Estimates, from a fitted model

For each compound: ML-estimated bulk modulus B [GPa]; ML-estimated melting point [K]
ZnCaAsF: 66 1505
FeMn4: 124 1395
SBr4: 8.6 308
Pm-3m Al12LuEr3: 83 1608
Cd5P3O11.83F1.17H0.025: 97 1510
FeBr3O9: 33.0 577
Al8Cr4Tm: 111 1623
Sn2Ce: 59 1514
ZrFe0.08Co1.92: 168 1690
Y2ReSe6: 49.5 1505
TlLu2Y7O15: 147 2227
Zn0.96Cu0.0294Cd0.0006Pb0.01CO3: 126 1131
YbSe2: 70 1616
DyAl0.2Ga0.8O3: 182 1983
Hf2Sm2O7: 175 2625
Ir6Er2Gd4O21: 187 1859
Al3ZnTb3Ge2: 81 1683
Na2SeBr6: 16.2 677
Co2Na5Se5: 25.6 945
Gd0.92Er0.08S: 99 2506
PbRb4Cl6: 14.1 841
ITbTe: 21.7 1526
TaMn2CrO6: 183 2107
FeBa2SbS6: 37.5 1213